According to ML-r2SCAN, NaLiAl2Se4 [I-4] has a r2SCAN band gap before spin-orbit correction of 3.5 eV.
At the ML-r2SCAN level, Mo3Pd [Pm-3n] shows a sound velocity v$_{T}$ (shear mode) of 2.9 km s⁻¹.
According to ML-r2SCAN, HfCa$_{2}$ [Immm] has a density of states at the Fermi level of 0.8 per eV per atom.
At the ML-r2SCAN level, Ba$_{2}$Ag$_{3}$Al$_{4}$Lu [P$\bar{4}$m2] shows an absorption cross section per unit volume of a small sphere in water from 400 to 700 nm of 25 μm²/μm³.
According to ML-r2SCAN+rVV10 with HSE06 band edges, a Rb interstitial (Rb$_\text{i}$) in RbScS$_{2}$ [R$\bar{3}$m] (remark: further charges may be stable) has a trap depth E$_{c}$ − E$_{t}$ (1+/0) of 0.0 eV.
At the ML-r2SCAN with spin–orbit coupling level, BaRaU$_{3}$Re$_{3}$O$_{22}$ [P$\bar{1}$] shows a k-linear conduction-band spin-splitting coefficient of 0.000 eV Å.
According to ML-r2SCAN shifted to the HSE06 gap with spin–orbit coupling, FrPdH [Cmcm] has a static electronic birefringence of 0.4.
At the ML-r2SCAN+rVV10 level, RuAl(110) on PdSi(011) (MnP structure) (remark: this method failed a lab check) shows a work of adhesion (lesser of the work of separation and twice the metal surface energy) of 3.3 J/m2.
According to ML-r2SCAN+rVV10, the hafnium (0001)–Ta-terminated ditantalum nitride (10$\bar{1}$1) interface has an equilibrium interfacial distance d$_{0}$ of 1.7 Å.
According to ML-r2SCAN, Sc$_{2}$MnAu [P4/mmm] has a 450 nm reflectance of 37 %.
According to ML-r2SCAN+rVV10, C2/m bismuth diselenide (10$\bar{1}$) deposited on Pm$\bar{3}$m strontium titanate (110) has a shortest film–substrate distance of 2.2 Å.
At the ML-r2SCAN level, Ti$_{3}$Ga$_{11}$Si$_{14}$Ni$_{14}$ [P3] shows an ε″ (interband, 0.75 eV) of 32.
At the ML-r2SCAN level, Gd$_{2}$Ga$_{2}$N [P4/nmm] shows a total magnetic moment per atom of 0.03 μB per atom.
According to ML-r2SCAN+rVV10 shifted to the HSE06 gap, He$_{2}$Sb$_{2}$PdBr$_{5}$ [C2] has a refractive index at 589 nm of 2.9.
According to ML-r2SCAN+rVV10 and r2SCAN, Sb4Br5Cl15 [R3m] has an electron polaron binding energy E$_{p}$ of 45 meV.
According to ML-r2SCAN, YGeF7 [Cccm] has a C33 of 151 GPa.